BaTh5Mn2Zn6Fe (P1) by ML-r²SCAN -> imaginary relative permittivity (2nk) at 633 nm 24.7
ordered CaGe₀.₅Si₀.₅ (P2₁/m, no. 11) by ML-r²SCAN -> imaginary relative permittivity (2nk) at 633 nm 8.2
NbSe (P6̄m2, no. 187) by ML-r²SCAN -> imaginary relative permittivity (2nk) at 633 nm 11.9
Al₆ZrY (P4/mmm, no. 123) by ML-r²SCAN -> imaginary relative permittivity (2nk) at 633 nm 21.7
Sn₃Te₃Se₂S (Cmmm, no. 65) by ML-r²SCAN+rVV10 -> imaginary relative permittivity (2nk) at 633 nm 12.0
Al₂YCa (Fm3̄m, no. 225) by ML-r²SCAN -> imaginary relative permittivity (2nk) at 633 nm 29.5
Zn₄Au₈Sr (I4/mmm, no. 139) by ML-r²SCAN -> imaginary relative permittivity (2nk) at 633 nm 14.3
Ni₉ZrHf₂ (P4/mmm, no. 123) by ML-r²SCAN -> imaginary relative permittivity (2nk) at 633 nm 43.2
Ti4SC2 (Cmcm) by ML-r²SCAN -> imaginary relative permittivity (2nk) at 633 nm 16.8
TaSc₆S₂ (P6̄2m, no. 189) by ML-r²SCAN -> imaginary relative permittivity (2nk) at 633 nm 20.7
Al₃Pt₁₂W (Cmmm, no. 65) by ML-r²SCAN -> imaginary relative permittivity (2nk) at 633 nm 37.2
NiAl₂Sr₂ (C2/m, no. 12) by ML-r²SCAN -> imaginary relative permittivity (2nk) at 633 nm 12.7
Ag4Al2Ga5 (Immm) by ML-r²SCAN -> imaginary relative permittivity (2nk) at 633 nm 28.1
SnPt₄Mg₂Sb₃ (P4̄m2, no. 115) by ML-r²SCAN -> imaginary relative permittivity (2nk) at 633 nm 13.7
Sn₃PtCa₃P₂ (P6̄2m, no. 189) by ML-r²SCAN -> imaginary relative permittivity (2nk) at 633 nm 15.0
Sb₂ZrS (Cmcm, no. 63) by ML-r²SCAN -> imaginary relative permittivity (2nk) at 633 nm 19.7